Estimates only: a machine-learned model predicted what each named method would give, and no value below is a calculation or measurement. Some random noise has been added.

According to ML-predicted HSE06, the total binding energy (energy released on assembling the neutral cluster from isolated neutral defects) for the vacancy-dopant cluster MgN3V in Si equals 8.47 eV.
The table lists the ML-predicted r2SCAN relaxed work of adhesion for a layer of Ru (0001) on a substrate of Si-terminated La2SiO5 (010) with 1.1e15 C atoms per square centimetre sandwiched between them (remark: not checked against measurements) as 0.80 J/m^2.
In the ML-predicted HSE06 description of the (Sb_Ge + Sb_Si) complex in zinc-blende SiGe (F-43m, chemically ordered alloy), the binding energy (neutral defects, isolated defects minus complex) is about 0.5 eV.
If ML-predicted r2SCAN is used for As occupying one Si site at the buried interface of NiGe-covered SiGe (100) (remark: an idealized interface), the resulting solute segregation energy (energy with the dopant at its preferred interface site less that with it in the semiconductor) is -1.3 eV.
When Cl at an interstitial site at the Ge (100) face beneath a layer of CoSi (FeSi type) (remark: an idealized interface) is treated with ML-predicted r2SCAN, the segregation energy (negative when the best interface site is more stable than a site inside the semiconductor) is -2.7 eV.
The predicted relaxed separation work (lower of the values for leaving the impurity on the film or on the substrate) for Sr (111) deposited over Al at a dose of 2.5e14 cm^-2 on W2B (101) (remark: not checked against measurements), using ML-predicted r2SCAN, is 1.72 J/m^2.
Our ML-predicted r2SCAN estimate of the solute segregation energy (energy with the dopant at its preferred interface site less that with it in the semiconductor) for the S interstitial at the interface that Ge (110) forms with NbSi2 (remark: an idealized interface) is -3.8 eV.
Using ML-predicted r2SCAN, we find that the work of adhesion (energy per area to part the interface into relaxed surfaces, leaving the impurity where the energy is lower) for the CuZn (110)/ZrN (001) junction incorporating a sheet density of 1.3e15 S atoms per cm² (remark: not checked against measurements) is about 0.98 J/m^2.
For a system consisting of an arsenic atom occupying a nitrogen lattice site adjacent to a nitrogen vacancy (AsN–VN) in β-Si3N4 (P6_3/m, No. 176), the ML-predicted HSE06 binding energy E_b (> 0 is attractive) for neutral pair from neutral constituents is 1.2 eV.
Entry for cadmium at a substitutional site neighboring vanadium at a substitutional site in diamond cubic Si: ML-predicted HSE06 E_b (> 0 is attractive) for neutral pair from neutral constituents = about 1.10 eV.
This section concerns interstitial Au placed at the Ni3Si-on-Ge (100) interface (remark: an idealized interface), whose best-site segregation energy (interface minus semiconductor interior) in ML-predicted r2SCAN is -2.9 eV.
For the Ir (001)-on-LiF (110) interface carrying H at a dose of 3.0e14 cm^-2 (remark: this method failed a lab check: a work of adhesion's change between two substrates), the ML-predicted r2SCAN+rVV10 work of separation (relaxed, with the impurity staying on whichever surface gives the lower energy) is 0.7 J/m^2.
When sulfur at the carbon position neighboring a manganese interstitial defect (S_C–Mn_i) in 3C-SiC (No. 216) is treated with ML-predicted HSE06, the association energy (neutral pair from neutral constituents, positive means attraction) is 0.89 eV.
This section concerns Au (111) bonded to B-terminated TiB2 (0001) with 1.8e14 O atoms per square centimetre in between (remark: this method has passed no lab check, and failed one on pairs that react), whose relaxed work of adhesion in ML-predicted r2SCAN+rVV10 is 2.3 J/m^2.
For a system consisting of the Ga-on-Si substitution in the interfacial region of RhSi/Si (100) (remark: an idealized interface), the ML-predicted r2SCAN dopant segregation energy (positive if the dopant prefers the semiconductor interior to every interface site) is -1.2 eV.
Density functional theory with ML-predicted r2SCAN puts the segregation energy (negative when the best interface site is more stable than a site inside the semiconductor) for substitutional Ga on the Ge site at the Ni2Si (Co2Si type)/Ge (100) interface (remark: an idealized interface) at about -0.28 eV.
With the ML-predicted HSE06 functional, the binding energy (positive if they attract) (between neutral defects) for the vacancy–aluminum complex (v_{B}–Al_{B}) in h-boron nitride (P6₃/mmc) works out to 2.8 eV.
System: an interface holding 9.2 H atoms per square nanometre between Mo (110) and Mo2N (001) (remark: this method has passed no lab check, and failed one on pairs that react); functional: ML-predicted r2SCAN+rVV10; work of separation (relaxed, with the impurity staying on whichever surface gives the lower energy): 2.90 J/m^2.
